| Crystal | Space group | Method | Ionisation energy [eV] |
|---|---|---|---|
| Al₅BiSi₂Te₄ (101) | Pmma, No. 51 | ML-r²SCAN | 4.89 |